Rough figures, taken from calculations and perturbed at random

zinc-blende GaAs, Se_As substitution next to silicon replacing an arsenic atom by approximate HSE06 → binding energy with pair and constituents neutral 2.1 eV
m-HfO2, complex of C replacing an O atom and Ta at a Hf site by approximate HSE06 → binding energy (positive if they attract) (Fermi level at the conduction band's bottom) 0.13 eV
wurtzite GaN (P63mc), H_i interstitial beside lithium replacing a gallium atom by approximate HSE06 → binding energy (positive if they attract) (between neutral defects) 4.79 eV
diamond cubic Si (Fd-3m), Zn on Si's site next to Zn on Si's site by approximate HSE06 → binding energy (Fermi level at mid-gap) 1.09 eV
α-Al2O3 (R-3c), Hf_Al-La_Al complex by approximate HSE06 (remark: some electrons of Hf_Al–La_Al(-2) may be the host's own; the host may rearrange around Hf_Al–La_Al(-2); some electrons of Hf_Al(-2) may be the host's own) → binding energy (positive if they attract) (Hf_Al(-2) + La_Al(0) → Hf_Al–La_Al(-2)) 0.85 eV
4H-SiC (P63mc), Cl-on-C substitution directly beside one P atom in place of a host Si atom by approximate HSE06 → binding energy (positive if they attract) (Cl_C(+1) + P_Si(+1) → Cl_C–P_Si(+2)) 1.46 eV
diamond (C), complex of substitutional N on the C sublattice and a C vacancy by approximate HSE06 → binding energy for E_F pinned at the conduction band's bottom 3.36 eV
bulk 2H-MoS2, W at a Mo site beside C substituting for S by approximate HSE06 → complex binding energy, C_S(0) + W_Mo(0) → C_S–W_Mo(0) -0.03 eV
zinc-blende AlAs, V_As-H_i pair by approximate HSE06 → complex binding energy for total charge +2 1.64 eV